Estimates from a network trained on simulations (not first-principles results):

ML-r²SCAN+rVV10 gives the (100) CaF$_{2}$·2H$_{2}$O surface (space group I$\bar{4}$m2, No. 119) an IP of 7.60 eV. ML-r²SCAN predicts that Ba$_{4}$V$_{2}$Sb$_{2}$PbO$_{15}$ (space group Cmcm, No. 63) has an estimated E$_{g}$ of 3.17 eV. ML-r²SCAN+rVV10 with HSE06 band edges predicts that interstitial H in gallium(III) selenide (Ga$_{2}$Se$_{3}$) (space group Cmc2$_{1}$, No. 36) (remark: further charges may be stable) has an ε(0/1-) − E$_{v}$ of 1.42 eV. ML-HSE06 gives the (11$\bar{1}$) surface of malayaite (CaSnSiO$_{5}$) (from the bulk band edges) an IP of 7.97 eV. ML-r²SCAN+rVV10 gives bilayer TlSiTe3 (remark: this method failed a lab check) a work of adhesion of 0.307 J m-2. ML-r²SCAN with HSE06 band edges gives vanadium at the Na position in NaErO$_{2}$ (space group C2/c, No. 15) (growth conditions giving the lowest defect formation energy) (remark: further charges may be stable) a defect formation energy with E$_{F}$ halfway between the VBM and CBM of 0.39 eV. ML-r²SCAN gives HfZr$_{2}$Pt$_{4}$Sb$_{4}$ (space group I$\bar{4}$2m, No. 121) a static ε$_{r}$ of 18.6. an ML model of the study of adsorption in HSE06 (starting from r²SCAN's structures) gives the (100) ScGaHfO$_{5}$ surface (space group Pnnm, No. 58) a HSE06 ΔE$_{ads}$(H) of 0.69 eV. ML-r²SCAN+rVV10 predicts that K$_{6}$MgCl$_{8}$ (space group Fm$\bar{3}$m, No. 225) has a m$_{h}$* of 9.7 m₀. ML-r²SCAN+rVV10 gives YIn5Ge2Te12S3 (space group P1) (at 300 K) a lattice thermal conductivity without isotope scattering of 0.70 W/m-K. an ML model of the study of adsorption in HSE06 (starting from r²SCAN+rVV10's structures) predicts that the (100) Ag$_{2}$CdPbCs$_{2}$Te$_{2}$ surface (space group P2$_{1}$, No. 4) has a HSE06 ΔE$_{ads}$(O) of 1.45 eV. ML-HSE06 predicts that BaGe2O4 (space group P21/c) has an electronic dielectric constant of 3.30. ML-HSE06 predicts that F at the O position in Zr$_{3}$O$_{3}$N$_{2}$ (space group Cm, No. 8) (remark: further charges may be stable) has an ε(1+/0) − E$_{v}$ of 3.78 eV. ML-r²SCAN predicts that amorphous As53Ge22Bi25 (remark: a learned potential made the glass) has a total dielectric constant (electronic + ionic) of 25.1. ML-r²SCAN gives Hf$_{3}$Pd on a SiO$_{2}$ substrate (remark: a learned potential made the glass) an unrelaxed work of adhesion of 2.84 J m-2. ML-r²SCAN+rVV10 gives the (10-11) surface of RbCd4P3 (space group R-3m) a specific surface energy of 0.57 J m-2. ML-r²SCAN with hybrid band edges predicts that amorphous Ti0.6Ga0.4O1.8 on monolayer WS2 (remark: a learned potential made the glass; this method failed a lab check) has a ΔE$_{c}$ (Ti$_{0.6}$Ga$_{0.4}$O$_{1.8}$ minus WS$_{2}$) of 0.44 eV. ML-r²SCAN+U predicts that K$_{5}$CoBr$_{8}$ (space group Cmmm, No. 65) has an average electron effective mass of 15.6 m₀. ML-r²SCAN predicts that YPd$_{3}$ on a CdSe(10$\bar{1}$0) substrate has an interfacial energy γ of 0.08 J m-2. ML-r²SCAN gives Pd$_{3}$Pb on a CdZnTe$_{2}$(001) substrate an interfacial energy γ of 0.50 J m-2. ML-HSE06 predicts that Ba$_{2}$YbReO$_{6}$ (space group Fm$\bar{3}$m, No. 225) has an estimated E$_{g}$ of 0.32 eV. ML-HSEsol gives CsSc$_{2}$S$_{3}$ (space group P$\bar{3}$m1, No. 164) a ΔH$_{f}$ of -1.98 eV per atom. ML-r²SCAN gives the (11$\bar{2}$0) LuAlN$_{3}$ surface (space group P6$_{3}$cm, No. 185) an IP of 3.91 eV. ML-r²SCAN+rVV10 predicts that the TiH$_{2}$(112)/Ta$_{5}$N$_{6}$(0001) interface (remark: this method failed a lab check) has an interfacial work of separation of 2.77 J m-2.